The numbers that follow are not calculations or measurements: all are machine-learned estimates of what the specified method would give. Some random noise has been added.

Our ML-r2SCAN estimate of the relaxed work of separation (cost per unit area of detaching the film, with the impurity on the more favourable face) for a film of NiAl (110) on anti-CdI2-structured Ta<sub>2</sub>C (01-12) with B at a coverage of 1/2 ML at the interface (remark: not checked against measurements) is 3.27 J m⁻².
The table lists the ML-r2SCAN+rVV10 work of separation (relaxed separated slabs minus the joined interface, per unit area, with the impurity on its preferred side) for Ga (010) deposited over P at a coverage of 0.57 ML on WSi-terminated W5Si3-structured W<sub>5</sub>Si<sub>3</sub> (110) (remark: this method has passed no lab check, and failed one on pairs that react) as 2.03 J m⁻².
For the V (110)/TiO<sub>2</sub> (100) (rutile type) boundary decorated with Cr at an areal density of 7.4 nm^-2 (remark: not checked against measurements), the ML-r2SCAN interfacial work of separation is 2.5 J m⁻².
In ML-r2SCAN+rVV10, the relaxed interfacial work of separation associated with the Pt (001)/X1 oxyorthosilicate-structured La<sub>2</sub>SiO<sub>5</sub> (100) stack with 3.8e14 atoms/cm² of S between the layers (remark: this method failed a lab check: a work of adhesion's change between two substrates) is 0.9 J m⁻².
Next is NiAl (110)/α-MoB-structured WB (110) with S at an areal density of 13.4 nm^-2 between film and substrate (remark: this method has passed no lab check, and failed one on pairs that react), where ML-r2SCAN+rVV10 puts the interfacial work of separation at 2.1 J m⁻².
The ML-r2SCAN+rVV10 prediction for the interfacial work of separation (both surfaces relaxed, impurity retained by the one that binds it more strongly) of Ru (0001) deposited over 6.3 H atoms per square nanometre on zircon-structured YVO<sub>4</sub> (110) (remark: this method failed a lab check: a work of adhesion's change between two substrates) is about 1.0 J m⁻².
For reference, the ML-r2SCAN work of separation (relaxed separated slabs minus the joined interface, per unit area, with the impurity on its preferred side) for an interface holding 3/4 ML of Ti between Mo (110) and TaN (001) (rock salt type) (remark: not checked against measurements) is 3.41 J m⁻².
Here the relaxed film-substrate work of separation for Cd (0001) on FeSi-structured CoSi (110) with 4.9e14 H atoms per square centimetre between them (remark: this method has passed no lab check, and failed one on pairs that react) is given by ML-r2SCAN+rVV10 as about 1.0 J m⁻².
As for the Sn (100)/rutile-structured SnO<sub>2</sub> (101) stack with a sheet density of 1.1e15 Cl atoms per cm² between the layers (remark: not checked against measurements), the film-substrate work of separation (including relaxation, with the impurity remaining on the surface where it is more stable) with ML-r2SCAN comes out at 0.4 J m⁻².
ML-r2SCAN puts the work of separation (relaxed, with the impurity staying on whichever surface gives the lower energy) for Ni (111) bonded to MnP-structured NiGe (210) with C at an areal density of 4.0 nm^-2 in between (remark: not checked against measurements) at 2.43 J m⁻².
Turning to Cu (001) bonded to HfO<sub>2</sub> (-111) (baddeleyite type) with B at a coverage of 0.57 ML in between (remark: this method failed a lab check: a work of adhesion's change between two substrates), the ML-r2SCAN+rVV10 work of separation amounts to 1.0 J m⁻².
Entry for lithium niobate-structured LiTaO<sub>3</sub> (10-10) covered first with C at a dose of 5.7e14 cm^-2 and then with V (110) (remark: this method failed a lab check: a work of adhesion's change between two substrates): ML-r2SCAN+rVV10 relaxed work of separation (impurity left on the energetically preferred surface) = 1.9 J m⁻².
According to ML-r2SCAN, the interfacial work of separation (both surfaces relaxed, impurity retained by the one that binds it more strongly) for the Zn (0001)-on-C-terminated tungsten carbide-structured WC (0001) interface carrying B impurities at 5.9e14 cm⁻² (remark: not checked against measurements) equals 1.0 J m⁻².
Question: For X2 oxyorthosilicate-structured Y<sub>2</sub>SiO<sub>5</sub> (-111) covered first with Cr at a dose of 2.6e14 cm^-2 and then with Ni (111) (remark: not checked against measurements), what is the work of separation (relaxed separated slabs minus the joined interface, per unit area, with the impurity on its preferred side) in ML-r2SCAN? Answer: 1.7 J m⁻².
Note that the ML-r2SCAN+rVV10 work of separation after relaxation for the Pb (001)/FeSi-structured RhSi (110) interface with 4.3e14 Mn atoms per square centimetre (remark: this method has passed no lab check, and failed one on pairs that react) is about 1.73 J m⁻².
In this work, the relaxed film-substrate work of separation for the Al (111)/molybdenum disilicide-structured MoSi<sub>2</sub> (001) interface after the addition of 9.8e14 atoms/cm² of S (remark: this method has passed no lab check, and failed one on pairs that react) at the ML-r2SCAN+rVV10 level is 0.96 J m⁻².
What does ML-r2SCAN+rVV10 give for the interfacial work of separation of the Os (0001)/wurtzite-structured ZnO (10-10) stack with F at a coverage of 0.88 ML between the layers (remark: this method failed a lab check: a work of adhesion's change between two substrates)? about 1.07 J m⁻².
In the case of W (110) in contact with Ta-terminated TaN (0001) (tungsten carbide type) across an interface containing 0.14 ML of S (remark: this method has passed no lab check, and failed one on pairs that react), the relaxed interfacial work of separation from ML-r2SCAN+rVV10 is 4.4 J m⁻².
